Learned estimates of DFT results for known or invented materials (not calculations):

[ML-DFT-r2SCAN] V3RhC (Cmcm), neutral Rh-site vacancy (v(Rh)), Rh-rich limit: ΔEf = 2.88 eV
[ML-r2SCAN+rVV10] tetragonal YSi2(001) on top of orthorhombic MoO3(100) (remark: this method failed a lab check): work of separation per unit area = 1.53 J m-2
[ML-DFT-r2SCAN] amorphous Ge55Zr35Si10 oxide (remark: a learned potential made the glass): dielectric constant κ (static) = 10.3
[ML-DFT-r2SCAN] a-Nb0.69Pt0.16Mo0.15 (remark: a learned potential made the glass): per-atom formation energy = -0.06 eV atom⁻¹
[ML-PBEsol+U] BaYCuGaO5 (Pmm2) (remark: without LO-TO splitting): highest-frequency Γ mode without LO–TO splitting = 693 cm-1
[ML-r2SCAN+rVV10 with HSE06 band edges] Fd-3m La2Zr2O7(110) on I-42d CuGaSe2(101): valence band offset of La2Zr2O7 with respect to CuGaSe2 = -2.35 eV
[ML-r2SCAN+rVV10] non-crystalline B0.55Hf0.45O1.72 (remark: a learned potential made the glass): Young's modulus = 90 GPa
[ML-DFT-HSE06] Tl3SbSe3 (P2_13), (210) surface plane, from the bulk band edges: VBM depth below vacuum = 5.06 eV
[ML-DFT-r2SCAN] Fr3NpO4Cl4 (Pmm2): ΔEf = -2.25 eV atom⁻¹
[ML-r2SCAN+rVV10] C10H12N2O4Se (P-1): effective mass of electrons = 5.2 m_e
[ML-r2SCAN with HSE06 band edges] GdInO3 (Pnma), O vacancy (remark: further charges may be stable): charge-state transition level (+/0) referenced to the VBM = 2.86 eV
[ML-DFT-r2SCAN] amorphous SiO2/HfO2 with an oxide layer of 75% Gd and 25% Ho (remark: a learned potential made the glass; this method failed a lab check; the HfO2 is largely crystalline): threshold voltage shift = -0.419 V
[ML-r2SCAN+rVV10 with HSE06 band edges] monoclinic AsS2(100)/c-BN(110) heterointerface: valence band offset of AsS2 with respect to BN = 1.68 eV
[ML-DFT-r2SCAN] Zr3Ti17Ge12Ru20 (P4/mmm): predicted band gap = 0.00 eV
[ML-DFT-r2SCAN] ω-Ti, Pd as a dilute alloying solute: solution energy referenced to the solute's elemental chemical potential = -0.77 eV
[ML-r2SCAN+rVV10] Ni(001)–Mo-ended MoB2(0001) interface (remark: this method failed a lab check): interface separation energy = 5.36 J m-2